Values estimated by a neural network for possibly hypothetical materials (not calculations)

Formula, Symmetry, Case, Method, Remark, Result
Ba3Al2P4, C2/c, -, ML-r2SCAN+rVV10, -, modulus of elasticity in shear 27 GPa
monoclinic LiVTi2O6 (lithium vanadium titanium oxide), C2/c, "Li diffusion via vacancies, ion charge: 1, path: the easiest", ML-r2SCAN+U on a learned potential's paths, -, activation barrier for hopping 1.1 eV
monoclinic DySb2AsSe6, P21/m, -, ML-r2SCAN+rVV10, 4f levels left out, predicted energy band gap 0.5 eV
CuBSe2 (110) grown on perovskite CaSnO3 (001), -, -, ML-r2SCAN+rVV10, this method failed a lab check, interfacial work of separation 1.3 J m-2
rhombohedral NdSI, R-3m, interstitial Ga (Ga_{i}), "an ML model of the study of a defect (r2SCAN+rVV10, against HSE06's band edges)", further charges may be stable, E_f(defect) at E_F = (E_V + E_C)/2 for the most favorable chemical potentials 1.4 eV
a-Al0.85Ti0.15O1.575, -, -, ML-r2SCAN with HSE06's shift, a learned potential made the glass; this method failed a lab check, predicted Tauc gap energy E_T 4.3 eV
CaHf0.25Zr0.75O3/KNbO3 heterojunction (substrate: SrTiO3(001)), -, -, an ML model of a dielectric-dependent hybrid+SOC, this method failed a lab check, conduction band discontinuity ΔE_c (positive if higher in KNbO3) -3.1 eV
hexagonal LaAl12O19 (lanthanum aluminum oxide), P63mc, -, ML-r2SCAN+U, -, ΔH_f -3.4 eV/atom
rhombohedral Ce(HGeO2)3, R3m, -, ML-r2SCAN+U, without LO-TO splitting, highest optical phonon frequency at Γ 2806 cm⁻¹
BaMg2Sb2, P-3m1, O on Sb's site, ML-r2SCAN+rVV10 with HSE06 band edges, further charges may be stable, (0/+) charge transition level above the VBM 0.9 eV
Li4WO5, C2/c, (111) surface, ML-r2SCAN+U, -, specific surface energy 0.7 J m-2
GaP (110) covered by TaNi3, -, -, ML-r²SCAN, -, interfacial energy γ 0.9 J m-2